Machine-learning estimates, not calculations

When cubic YbHg(110) on a tetragonal Mo2N(101) substrate is calculated with ML-estimated r²SCAN+rVV10, the work of separation is 2.71 J/m².
We ran ML-estimated r²SCAN+rVV10 on monoclinic Te2O5(001) on a trigonal Mg3Sb2(10-11) substrate and found that its work of separation is 1 J/m².
When body-centered cubic Nb(110) on a cubic Mo3Si(111) substrate is calculated with ML-estimated r²SCAN+rVV10, the work of separation is 4.5 J/m².
We ran ML-estimated r²SCAN+rVV10 on body-centered cubic W(100) on an orthorhombic AuSn4(110) substrate and found that its work of separation is 3.46 J/m².
We ran ML-estimated r²SCAN+rVV10 on tetragonal ScPO4(110) on a monoclinic Te2O5(10-1) substrate and found that its work of separation is 0.63 J/m².
We ran ML-estimated r²SCAN+rVV10 on the C-terminated Ti3AlC(111) (antiperovskite type)/Be(0001) interface (remark: this method has passed no lab check, and failed one on pairs that react) and found that its work of separation is 3.87 J/m².
When orthorhombic Sr3Sn2O7(100) on a γ-Mg2GeO4(110) substrate is calculated with ML-estimated r²SCAN+rVV10, the work of separation is 1.16 J/m².
We ran ML-estimated r²SCAN+rVV10 on Mn5Si3-type Ti5Si3(10-10) on a WC-type ZrTe(10-11) substrate and found that its work of separation is 2.89 J/m².
When trigonal TiSe2(0001) on a full-Heusler Co2MnAl(100) substrate is calculated with ML-estimated r²SCAN+rVV10, the work of separation is 1.75 J/m².
When hexagonal Tm(0001) on a cubic FeSi(100) substrate is calculated with ML-estimated r²SCAN+rVV10 (remark: this method failed a lab check: work of separation), the work of separation is 4.01 J/m².
When ReO3-type ScF3(100) on a tetragonal Pb2ZrTiO6(110) [perovskite (100)] substrate is calculated with ML-estimated r²SCAN+rVV10, the work of separation is 0.79 J/m².
When P63/mmc Nb4AlC3(0001) on P-43m Cu3TaSe4(110) is calculated with ML-estimated r²SCAN+rVV10 (remark: this method failed a lab check: work of separation), the work of separation is 1.78 J/m².